Sr<sub>2</sub>(BO<sub>3</sub>)Br(10-12) surface (P-3m1) was studied in ML-r²SCAN, where its ionization potential equals 4.70 eV.

Within ML-r2SCAN+rVV10, the interface between Ba(110) and ScPO<sub>4</sub>(100) (remark: this method failed a lab check) is found to have a work of interfacial separation per unit area of 0.90 J m⁻².

Within ML-r²SCAN, melt-quenched amorphous silicon yttrium aluminum oxynitride (Y/(Si+Y+Al) = 0.24, Al/(Si+Y+Al) = 0.05, N/(N+O) = 0.23) (remark: a learned potential made the glass) is found to have an E<sub>form</sub> of -2.65 eV atom⁻¹.

Within ML-r²SCAN, Ba2PdZn4Ga3 (P-4m2) is found to have a bare plasma frequency ω<sub>pl</sub> of 4.02 eV.

Within an ML model of the study of a defect (r2SCAN, against HSE06's band edges), nitrogen incorporated on the selenium sublattice (N<sub>Se</sub>) in La<sub>2</sub>MgO<sub>2</sub>Se<sub>2</sub> (P-4m2) (remark: further charges may be stable) is found to have an energy of formation of the defect with the Fermi energy at the gap centre, in the growth limit that favours it of 2.06 eV.

ZrNb2C3 (P-3m1) was studied in ML-r²SCAN, where its resistivity ρ at 300 K equals 29.4 μΩ cm.

Within ML-r2SCAN+rVV10 with HSE06 band edges, the ZrSiSe/1L MoSSe (S side down) junction (remark: this method failed a lab check) is found to have an electron barrier height of 0.64 eV.

the ScIr/Si(001) contact, with segregated B was studied in ML-r²SCAN, where its energy per unit interface area equals 0.64 J m⁻².

Within ML-r2SCAN+rVV10, KPHSe3 (C2/m) is found to have an average electron effective mass of 0.37 m₀.

Within ML-r2SCAN+U and HSE06, Mg<sub>2</sub>Cu<sub>2</sub>O<sub>7</sub> (P-1) is found to have a clamped-ion dielectric permittivity ε(∞) of 4.68.

Within ML-r²SCAN, the largely disordered NbIr–Al<sub>2</sub>O<sub>3</sub> interface (remark: a learned potential made the glass) is found to have a W<sub>sep</sub> (unrelaxed) of 3.42 J m⁻².

Within ML-r2SCAN+U, CeMg<sub>4</sub>PtO<sub>8</sub> (P-1) (at 300 K) is found to have a lattice thermal conductivity κ<sub>l</sub> in the absence of isotopic disorder of 5.9 W/m-K.

Within ML-r2SCAN+U, Ba<sub>3</sub>Ni<sub>2</sub>O<sub>5</sub> (P4/mmm) (remark: without LO-TO splitting) is found to have a highest phonon wavenumber at q = 0 (without LO–TO splitting) of 569 1/cm.

amorphous Nb42Si32Al13Cu13 oxide was studied in ML-r²SCAN (remark: a learned potential made the glass), where its zero-frequency dielectric constant equals 10.7.

Within ML-HSE, LiHfNiAl (F-43m) is found to have a predicted band-gap energy of 1.01 eV.

Zr5Ge3 on Si(001), with segregated Sn was studied in ML-r2SCAN with HSE06 band edges (remark: this method failed a lab check), where its electron barrier height equals 0.28 eV.